Estimates, from a fitted model

# ML-estimated direct gap [eV]; ML-estimated shear modulus [GPa]; ML-estimated fundamental gap [eV]
BaBiS3 is 1.61 23.2 1.3
SrTiCuSe3 is 0.80 28.5 0.61
CeGeO3 is 2.58 51 2.6
Ta0.5Hf0.2N0.5O1.8 is 3.27 62 2.9
orthorhombic boron selenide [Pnma, orthorhombic] is 2.56 11.4 2.3
Bi1.34Tb0.66S3 is 1.53 27.1 1.0
Y3NaO6 is 4.96 57 4.6
Eu6Zr4Ag4OsSe18 is 1.00 22.6 1.1
Tl2AgF7 is 3.00 17.2 2.9
Co0.31Zn0.69O is 2.93 54 3.0
Ta0.3Hf0.7N0.5O1.5 is 3.15 113 2.7
Zn0.1Sn0.9S is 1.37 19.1 1.3
CrFe2O6 is 1.76 39.8 1.4
Hg1.293Ni0.431H2.447Cl is 3.77 8.3 3.4
Sr5Mg3O14 is 5.06 52 4.4
Co(SiTe)3 is 0.74 37.2 0.71
BiSeCl is 1.74 12.7 1.5
ordered Rb0.5Li0.5S2 is 2.85 9.1 2.5
Re2Rh4S13 is 1.08 70 1.0
Ag7SbSe6 is 0.95 11.7 0.77
Mg0.8Sr0.2SiO3 is 7.43 71 7.7
CeSeI is 2.00 18.1 2.4
CsGd2Zn2Cl11 is 5.65 9.8 5.5
Ag6Mo3S4O20 is 3.37 13.5 3.2
Yb11Hf4S22 is 1.17 37.9 1.2
rubidium hafnium chloride is 5.47 8.0 5.3
Zn2Si2SbAs3 is 1.72 41.0 1.5
orthorhombic Ge0.19Sn0.81S [Pnma, orthorhombic] is 1.34 20.5 1.3
Cd3Te2Cl2 is 3.00 11.8 2.6
NdGaSbP is 0.79 36.2 0.56
CdIn8Co3S16 is 1.83 26.3 1.6
Au3SiSe4 is 1.02 14.3 1.0